{"compound": "Cr3Sb3Pb2S4O12", "space_group": "P21", "method": "ML-r2SCAN+rVV10", "magnon energy bandwidth [meV]": 21.2}
{"compound": "Ra2ZrS4", "space_group": "I4/mmm", "method": "ML-r2SCAN+rVV10", "net magnetic moment μ [Bohr magnetons per atom]": 0.000}
{"compound": "Sb8Te7P8Se", "space_group": "P1", "method": "ML-r2SCAN+rVV10 shifted to the HSE06 gap", "predicted excess of the optical onset over the energy gap [eV]": 0.279}
{"compound": "In₀.₉₃₇₅Al₀.₀₆₂₅P–GaAs heterointerface grown on Al₀.₄₃₇₅Ga₀.₅₆₂₅P(001)", "method": "ML-HSE06 + spin-orbit coupling", "predicted bandgap of the first layer [eV]": 1.38}
{"compound": "KGd₂SbO₆", "space_group": "C2/m, No. 12", "system": "T = 300 K", "method": "ML-r2SCAN", "frequency at 50% cumulative lattice thermal conductivity [cm^-1]": 50.7}
{"compound": "TlSnClF₂", "space_group": "P2₁/m, No. 11", "method": "ML-r2SCAN+rVV10", "valence-band separation Ev1 − Ev2 [eV]": 0.238}
{"compound": "Ti(0001) on Ti-ended Ti5Si3(0001) (Mn5Si3 structure)", "method": "ML-r2SCAN+rVV10", "remark": "this method failed a lab check", "contact angle [degrees]": 55}
{"compound": "Ca3AlO4F", "space_group": "Cmcm", "method": "ML-r2SCAN", "polaron binding energy for electrons [meV]": 168}
{"compound": "Ir3Cu5", "space_group": "P4/mmm", "method": "ML-r2SCAN", "degree of spin polarisation at the Fermi energy [%]": -14}
{"compound": "YMnB", "space_group": "P4/nmm, No. 129", "method": "ML-r2SCAN+rVV10", "L* value": 71.6}
{"compound": "La3GaAl2", "space_group": "P4/mmm", "method": "ML-r2SCAN", "minimum reflectance of the dip [%]": 58.0}
{"compound": "NdAuBi", "space_group": "P63mc", "method": "ML-r2SCAN", "minimum unscreened plasma energy over polarizations [eV]": 1.53}